Machine-learning estimates, not calculations

| compound | symmetry | case | method | migration barrier [eV] |
|---|---|---|---|---|
| Si | Fd-3m | Cd migration by the vacancy mechanism, diamond-cubic, on Si's site, paired with a vacancy of Si, charge 0 | ML-estimated DFT (r2SCAN) | 1.88 |